Properties predicted by machine learning for real and hypothetical materials (not simulated directly):

* two-layer La2GeI2 slab: ML-r2SCAN+rVV10 (remark: this method failed a lab check) work of separation 0.197 J/m²
* two-layer GeBi2Te4 slab: ML-r2SCAN+rVV10 (remark: this method failed a lab check) work of separation 0.314 J/m²
* two-layer TaTe2Cl2 slab: ML-r2SCAN+rVV10 (remark: this method failed a lab check) work of separation 0.250 J/m²
* two-layer MnS slab: ML-r2SCAN+rVV10 (remark: this method failed a lab check) work of separation 0.381 J/m²
* two-layer Ca2Tl2Te5 slab: ML-r2SCAN+rVV10 (remark: this method failed a lab check) work of separation 0.306 J/m²
* two-layer ZrNI slab: ML-r2SCAN+rVV10 (remark: this method failed a lab check) work of separation 0.261 J/m²
* two-layer FeTe slab: ML-r2SCAN+rVV10 (remark: this method failed a lab check) work of separation 0.324 J/m²
* two-layer NiS slab: ML-r2SCAN+rVV10 (remark: this method failed a lab check) work of separation 0.454 J/m²
* two-layer Nb3IrS8 slab: ML-r2SCAN+rVV10 (remark: this method failed a lab check) work of separation 0.354 J/m²
* two-layer SnTi2S6 slab: ML-r2SCAN+rVV10 (remark: this method failed a lab check) work of separation 0.291 J/m²
* bilayer YHF: ML-r2SCAN+rVV10 (remark: this method failed a lab check) work of separation 0.314 J/m²
* bilayer RuNiBr4: ML-r2SCAN+rVV10 (remark: this method failed a lab check) work of separation 0.239 J/m²
* two-layer GeAs2 slab: ML-r2SCAN+rVV10 (remark: this method failed a lab check) work of separation 0.319 J/m²
* bilayer ZrTiS4: ML-r2SCAN+rVV10 (remark: this method failed a lab check) work of separation 0.296 J/m²
* bilayer CaI2: ML-r2SCAN+rVV10 (remark: this method failed a lab check) work of separation 0.163 J/m²
* two-layer Na2Sn(OH)6 slab: ML-r2SCAN+rVV10 (remark: this method failed a lab check) work of separation 0.434 J/m²
* two-layer LiAlP2S6 slab: ML-r2SCAN+rVV10 (remark: this method failed a lab check) work of separation 0.230 J/m²
* two-layer V2Se3 slab: ML-r2SCAN+rVV10 (remark: this method failed a lab check) work of separation 0.344 J/m²
* two-layer TaOsTe4 slab: ML-r2SCAN+rVV10 (remark: this method failed a lab check) work of separation 0.364 J/m²
* bilayer NbCl4I: ML-r2SCAN+rVV10 (remark: this method failed a lab check) work of separation 0.189 J/m²
* two-layer MgBr2 slab: ML-r2SCAN+rVV10 (remark: this method failed a lab check) work of separation 0.175 J/m²
* two-layer CaAl2Te4 slab: ML-r2SCAN+rVV10 (remark: this method failed a lab check) work of separation 0.230 J/m²
* two-layer AgCSO3F3 slab: ML-r2SCAN+rVV10 (remark: this method failed a lab check) work of separation 0.147 J/m²
* two-layer Sb2Se2S slab: ML-r2SCAN+rVV10 (remark: this method failed a lab check) work of separation 0.297 J/m²